A H interstitial defect in AgTaP2O6(P2O7) [P212121] was studied in an ML model of the study of a defect (r2SCAN, against HSE06's band edges, with one trapped carrier's self-interaction removed) (remark: further charges may be stable), where its defect's formation energy in mid-gap, under the growth that favours it equals 0.66 eV. titanium containing dissolved chromium at 850 kelvin was studied in ML-r2SCAN, where its free energy of segregation to grain boundaries equals -0.19 eV. P63/mmc Be(0001) on Fddd TiSi2(010) was studied in ML-r2SCAN+rVV10 (remark: this method failed a lab check), where its work of separation equals 2.64 J/m². a crystalline MoZrN2 gate on hafnium silicate was studied in ML-r2SCAN (remark: a learned potential made the glass), where its unrelaxed work of separation equals 1.61 J/m². An In dopant on a Si site in Ga2SiO5 [Pnnm] (at the chemical potential limit most favorable to the defect) was studied in ML-r2SCAN with HSE06 band edges (remark: further charges may be stable), where its formation energy with Fermi level in mid gap equals 2.47 eV. Nb vacancy in Ba4AlNbO8 [P21/c] (in the growth that favours it most) was studied in ML-r2SCAN with HSE06 band edges (remark: further charges may be stable), where its formation energy with Fermi level in mid gap equals 1.72 eV. the Zn0.1875Mg0.8125S0.0625Se0.9375/In0.9375Al0.0625As0.6875P0.3125 interface (substrate: InP(110)) was studied in ML-HSE06+SOC (remark: this method failed a lab check), where its hole barrier from the first layer into the second equals -1.66 eV. Within ML-PBEsol, Ta2Cu5Ni7Pd6 [P-4m2] is found to have a shear modulus of 79 GPa. Within ML-r2SCAN, the (20-21) ZnSiTeO6 surface [P-62m] is found to have an ionization potential of 7.48 eV. AlInN2(010) [wurtzite (10-10)] contacted by vanadium dihydride (111) was studied in ML-r2SCAN+rVV10 with HSE06 band edges (remark: this method failed a lab check), where its electron barrier equals 0.55 eV. Within ML-r2SCAN+rVV10, the (011) ordered ZnTe0.75Se0.25 surface [Pmm2] is found to have a surface energy of 0.48 J/m². Within ML-r2SCAN with hybrid band edges, amorphous Sn0.7La0.3O1.15 on GaN (remark: a learned potential made the glass; this method failed a lab check) is found to have an electron barrier of -0.11 eV. Hg4Ir2SeS6 [C2] was studied in ML-r2SCAN, where its bulk modulus equals 63 GPa. a Cu3W gate on silica was studied in ML-r2SCAN (remark: a learned potential made the glass; this method failed a lab check), where its effective work function equals 4.02 eV. Within ML-r2SCAN, TiP (titanium phosphide) [P63/mmc] is found to have a predicted band gap of 0.00 eV. C10H6AgNO2 [C2/c] was studied in ML-r2SCAN+rVV10, where its mean electron mass equals 3.9 electron masses.